Surrogate-model predictions

When a film of AlB2-type YSi₂ (112̄0) on tetragonal Ti₅Se₄ (110) is calculated with surrogate r2SCAN+rVV10, the work of separation is 1.1 J/m². We ran surrogate r2SCAN+rVV10 on C2 Ni5Ge3(100) on Immm Nb3B4(001) and found that its work of separation is 4.8 J/m². When Ir(001) on HfC(110) (rock salt structure) is calculated with surrogate r2SCAN+rVV10 (remark: this method has passed no lab check, and failed one on pairs that react), the work of separation is 5.5 J/m². We ran surrogate r2SCAN+rVV10 on a film of cubic HfPdSn (100) on rhombohedral NaRhO₂ (101̄4) and found that its work of separation is 1.9 J/m². When a film of orthorhombic Pd₃S (110) on fcc Au (110) is calculated with surrogate r2SCAN+rVV10, the work of separation is 2.4 J/m². When a film of orthorhombic BaPbO₃ (121) on cubic MgRh₂O₄ (110) is calculated with surrogate r2SCAN+rVV10, the work of separation is 2.5 J/m². When Sr(001) on Ti-ended Ti5Si3(10−11) (Mn5Si3 structure) is calculated with surrogate r2SCAN+rVV10 (remark: this method has passed no lab check, and failed one on pairs that react), the work of separation is 1.7 J/m². When Pnma PdSi(111) on C2/c LuNbO4(010) is calculated with surrogate r2SCAN+rVV10 (remark: this method failed a lab check: work of separation), the work of separation is 0.8 J/m². We ran surrogate r2SCAN+rVV10 on Pb (001) on top of Ga-terminated Ti₂GaC (0001) (remark: this method has passed no lab check, and failed one on pairs that react) and found that its work of separation is 1.2 J/m². We ran surrogate r2SCAN+rVV10 on a film of C15 LuIr₂ (110) on rhombohedral LaAlO₃ (112̄0) (remark: this method failed a lab check: work of separation) and found that its work of separation is 1.9 J/m². When a film of hexagonal Zr₃Al₃C₅ (0001) on trigonal GeO₂ (101̄0) is calculated with surrogate r2SCAN+rVV10 (remark: this method failed a lab check: work of separation), the work of separation is 3.7 J/m². When Pm-3m CoAl(110) on Pm-3m BaZrO3(110) is calculated with surrogate r2SCAN+rVV10 (remark: this method failed a lab check: work of separation), the work of separation is 1.4 J/m². We ran surrogate r2SCAN+rVV10 on a film of cubic LaSn₃ (100) on orthorhombic antiperovskite Ba₃GeO (010) (remark: this method failed a lab check: work of separation) and found that its work of separation is 0.9 J/m². We ran surrogate r2SCAN+rVV10 on P4/mcc NbTe4(111) on Fm-3m VH2(110) and found that its work of separation is 1.3 J/m². We ran surrogate r2SCAN+rVV10 on a film of tetragonal TiAl (001) on stannite Ag₂ZnSnS₄ (001) (remark: this method failed a lab check: work of separation) and found that its work of separation is 3.5 J/m². When a film of hexagonal NiAs (101̄0) on tetragonal V₈N (110) is calculated with surrogate r2SCAN+rVV10, the work of separation is 4 J/m². We ran surrogate r2SCAN+rVV10 on a film of tetragonal Sn (101) on trigonal Ta₂C (011̄1) and found that its work of separation is 2.4 J/m². When a film of orthorhombic HfSi (110) on cubic CuCl (110) is calculated with surrogate r2SCAN+rVV10 (remark: this method failed a lab check: work of separation), the work of separation is 1.9 J/m². We ran surrogate r2SCAN+rVV10 on P63/mmc La(0001) on F-43m GaP(111)B (remark: this method failed a lab check: work of separation) and found that its work of separation is 2.6 J/m². We ran surrogate r2SCAN+rVV10 on a film of cubic PtAl (100) on tetragonal K₂PtCl₄ (001) (remark: this method failed a lab check: work of separation) and found that its work of separation is 0.3 J/m². We ran surrogate r2SCAN+rVV10 on a film of cubic LaCd (110) on tetragonal CaHCl (001) (remark: this method failed a lab check: work of separation) and found that its work of separation is 0.5 J/m². When a film of monoclinic MoO₂ (010) on cubic CaS (100) is calculated with surrogate r2SCAN+rVV10 (remark: this method failed a lab check: work of separation), the work of separation is 0.6 J/m². We ran surrogate r2SCAN+rVV10 on P63/mmc Ti2AlC(0001) on Pm-3m HoHg(110) and found that its work of separation is 3 J/m². When a film of tetragonal PaAs₂ (001) on hexagonal TaB₂ (101̄1) is calculated with surrogate r2SCAN+rVV10, the work of separation is 1.6 J/m².